Output of a DFT surrogate for materials that may not exist.

ML-r2SCAN meta-GGA run on amorphous Mo₆₀Ti₁₀Al₁₄Ba₁₆ (remark: a learned potential made the glass; the modulus is about 15% above a fully relaxed glass's) finished: tensile modulus = 64 GPa
ML-DD-RSH-CAM run on Mg₃SbN (space group R3̄m), V_Sb (remark: further charges may be stable) finished: ε(+/0) − E_v = 1.27 eV
ML-r2SCAN meta-GGA run on TaMg₆O₈ (space group I422), (110) surface plane finished: surface formation energy = 0.97 J m⁻²
ML-r2SCAN+rVV10 with HSE06 band edges run on B₂O₃(011̄1)–Sn(100) interface finished: barrier height Φ_Bn = 3.02 eV